These calculated values have been blurred a little, so none is exact.

In this work, the upper bound on the migration barrier (in all three dimensions) for Ni interstitial migration in 4H-SiC (q=0) at the approximate DFT-r2SCAN level is 2.35 eV.
Using approximate DFT-r2SCAN, we find that the binding energy (positive if they attract) (Hf_Al(-2) + Hf_Al(-1) → Hf_Al–Hf_Al(-3)) for a Hf substitutional on Al complexed with a Hf substitutional on Al (Hf_Al–Hf_Al) in alpha-Al₂O₃ (remark: some electrons of Hf_Al–Hf_Al(-3) may be the host's own; some electrons of Hf_Al(-2) may be the host's own) is 1.9 eV.
[approximate DFT-HSE06] The binding energy (positive if they attract) (between neutral defects) for a C substitutional on N complexed with a C substitutional on N (C_N–C_N) in sinoite (Si₂N₂O) is -0.38 eV.
The approximate DFT-r2SCAN result for the upper bound on the migration barrier (within the (0 1 0) plane) of C interstitial migration in polar orthorhombic HfO₂ (q=-2) is about 1.9 eV.
For the unrelaxed work of separation of monolayer phosphorene on a Cd(101̄0) electrode, approximate r2SCAN+rVV10 yields 0.06 J/m².
Turning to the B–vacancy pair moving on the La sublattice in hexagonal La₂O₃ (q=-3), the approximate DFT-HSE06 top of the highest hop in which the guest moves amounts to 1.28 eV.
If you need the transition level above valence band (-1/-2) for Si on C's site next to a vacancy of C in 4H-SiC (P63mc) (remark: Si_C–v_C(-2) can rearrange into a lower defect; Si_C–v_C can rearrange into a lower defect), approximate DFT-HSE06 gives 2.4 eV.
The approximate HSE06+SOC data give the hole barrier from the first layer into the second for the interface of Ge with In₀.₁₂₅Al₀.₈₇₅P₀.₆₂₅Sb₀.₃₇₅ on Ge(110) as 0.58 eV.
